Surrogate-model predictions

At the estimated HSE06 level, F on O's site next to interstitial Co in monoclinic ZrO2 (remark: shallow levels aren't counted) shows a E(+3/+2) − E_VBM of 2.42 eV.

According to surrogate HSE06, the P_N substitutional defect in the first coordination shell of Zn at a site normally held by Si in β-Si3N4 (space group P63/m) (remark: shallow levels aren't counted) has a ε(0/-1) referenced to the valence band edge of 2.1 eV.

At the surrogate HSE06 level, N substituting for Si beside substitutional As on the Si sublattice in zinc-blende SiGe (an ordered alloy) (remark: shallow levels aren't counted) shows a transition level above valence band (+2/+1) of 0.06 eV.

At the surrogate HSE06 level, S occupying one C site in the first coordination shell of substitutional S on the C site in 4H-SiC (remark: shallow levels aren't counted) shows a ε(+4/+2) − E_V of 1.51 eV.

At the ML-estimated HSE06 level, an interstitial C atom and the Ag_Ge substitutional defect on neighbouring sites in quartz-type GeO2 (remark: shallow levels aren't counted) shows a (+2/+1) level measured from the valence band maximum of 0.36 eV.

According to ML-HSE06, a C atom at an interstitial site beside substitutional As on the Hf sublattice in m-HfO2 (remark: shallow levels aren't counted) has a transition level above valence band (0/-1) of 3.39 eV.

According to ML-predicted HSE06, a nearest-neighbor pair of Zr on the B site and W replacing a B atom in cubic BN (remark: shallow levels aren't counted) has a transition level above valence band (+2/+1) of 3.3 eV.

According to estimated HSE06, Lu on the Al site paired with substitutional Si on the Al sublattice in rhombohedral LaAlO3 (remark: shallow levels aren't counted) has a location of ε(+2/+1) above the valence band edge of 0.21 eV.

According to surrogate HSE06, a vacancy left by a missing Ca atom and substitutional Si on the Ca site on neighbouring sites in CaF2 (space group Fm-3m) (remark: shallow levels aren't counted) has a ε(+1/0) referenced to the valence band edge of 1.26 eV.

At the ML-estimated HSE06 level, the I_As-Sn_In complex in CuAu-type InGaAs2 (an ordered alloy) (remark: shallow levels aren't counted) shows a (+3/+1) level measured from the valence band maximum of 0.37 eV.

According to surrogate HSE06, the I-on-N substitution directly beside the Mn-on-Al substitution in wurtzite AlN (remark: shallow levels aren't counted) has a +2/+1 level, VBM-referenced of 1.35 eV.

At the ML-HSE06 level, the nearest-neighbour configuration of the F-on-N substitution and Fe at an interstitial site in alpha-GaN (remark: shallow levels aren't counted) shows an energy of the +3/+2 transition above the valence band top of 1.17 eV.

According to ML-HSE06, the Ca_Ga substitutional defect and Na substituting for Ga side by side in InGaZnO4 (space group P2/m) (an ordered alloy) (remark: shallow levels aren't counted) has a position of the -2/-3 level above the VBM of 1.66 eV.

According to estimated HSE06, an extra Ni atom between lattice sites immediately neighbouring substitutional Cl on the O site in hexagonal La2O3 (remark: shallow levels aren't counted) has a transition level above valence band (-1/-2) of 5.13 eV.

At the surrogate HSE06 level, a vacancy on the Ti site beside substitutional Mo on the Ti sublattice in tetragonal SrTiO3 (remark: shallow levels aren't counted) shows a transition level above valence band (-2/-3) of 2.88 eV.

According to ML-estimated HSE06, the 1NN complex of Li at a site normally held by Al with Y occupying one Al site in alpha-Al2O3 (space group R-3c) (remark: shallow levels aren't counted) has a transition level for +2/+1 relative to the VBM of 0.31 eV.

According to ML-estimated HSE06, Se on the Si site paired with a Cu interstitial in silicon (remark: shallow levels aren't counted) has a transition level above valence band (+1/0) of 0.89 eV.

According to ML-estimated HSE06, the Sb_Si-Li_i pair in low quartz (SiO2) (remark: shallow levels aren't counted) has a transition level for +2/0 relative to the VBM of 3.35 eV.

According to ML-predicted HSE06, Ga on Sn's site next to Te on O's site in rutile SnO2 (space group P42/mnm) (remark: shallow levels aren't counted) has a thermodynamic charge transition level (+3/+1) from the valence band of 1.22 eV.

According to ML-predicted HSE06, Li on Ga's site next to Se on As's site in zinc-blende GaAs (remark: shallow levels aren't counted) has a 0/-1 thermodynamic level (from VBM) of 0.04 eV.

According to ML-HSE06, Al occupying one W site in the first coordination shell of an empty Se lattice site in bulk 2H-WSe2 (remark: shallow levels aren't counted) has a transition level above valence band (0/-2) of 0.57 eV.

At the surrogate HSE06 level, Hf occupying one Ga site in the first coordination shell of Li occupying one Ga site in zinc-blende GaP (remark: shallow levels aren't counted) shows a transition level above valence band (0/-1) of 0.23 eV.

At the ML-estimated HSE06 level, the K-on-Sn substitution and a single C atom replacing O on neighbouring sites in α-SnO (space group P4/nmm) (remark: shallow levels aren't counted) shows a thermodynamic charge transition level (+3/0) from the valence band of 0.59 eV.

According to ML-predicted HSE06, W on Ga's site next to interstitial N in β-Ga2O3 (remark: shallow levels aren't counted) has a ε(+3/+2) referenced to the valence band edge of 0.71 eV.